Estimates, from a fitted model

Columns: ML-estimated melting point [K]; ML-estimated ΔH_f [eV/atom]
KYAs2S7: 877 -0.8
Sc3TaFe8Cu3Ni3: 1361 -0.21
GdB4Rh4: 1935 -0.61
K5P3O10: 1151 -2.6
La5Se3: 1894 -1.6
GdIr: 2007 -0.70
S7H6AuFO2: 411 -0.40
Co7Lu4Si6: 1969 -0.75
K3GdBr6: 949 -2.1
SrZn: 889 -0.19
Ga2Rh3Se2: 1271 -0.58
Mo3.4Pt0.6: 2186 -0.06
Sn5Se6: 952 -0.42
NbN2: 2021 -0.73
AgAs2: 877 0.01
CsBr2: 615 -1.4
FePd9: 1572 -0.08
CdSeSO6: 846 -1.3
cubic TaMg2 (Fm-3m, cubic): 1386 0.10
Li10Re2Rh5: 973 -0.10
Pr3Tl11Cl20: 743 -1.6
Sb4Se5Cl2: 722 -0.40
Cs3Ce6AsBr24: 876 -2.1
Cs2LaBr5: 987 -2.2
KCdI3: 640 -1.1
cubic Rb3TbI6 (Fm-3m, cubic): 951 -1.7
Mo2W5: 3179 -0.03
Pt13Ho (Fm-3c): 2026 -0.21
Rb4LiScBr8: 832 -2.0
H3GdCl6: 475 -1.6